Properties predicted by machine learning (not calculations)

With ML-r2SCAN meta-GGA, we obtain for CaSi2Sr8 in Pmn21 a predicted E_gap of 0.00 eV.
With ML-r2SCAN meta-GGA, we obtain for Cd3O4Sr in Pmn21 a predicted E_gap of 0.86 eV.